Compound & Symmetry & Functional & Result \\
\hline
hexagonal La(0001) covered by cubic LaPb$_{3}$(100) & - & ML-r2SCAN+rVV10 & work function of LaPb$_{3}$ minus that of La 0.52 eV \\
Mg$_{5}$PdZn$_{2}$ & I4/mcm, No. 140 & ML-r2SCAN & reflectance at 633 nm 84.6 % \\